{"formula": "a-SiO₂ with an AlTa metal gate", "xc": "ML-r²SCAN", "remark": "a learned potential made the glass; this method failed a lab check", "eWF [eV]": 4.0}